1. Sr6PtZn intermetallic (P-31c, trigonal): ML-r²SCAN average linear thermal expansion coefficient at room temperature 17 ppm/K
2. Na5Rb6Mg7 (P-3m1): ML-r2SCAN, quasi-harmonic to first order r²SCAN orientation-averaged coefficient of linear thermal expansion at room temperature 34 ppm/K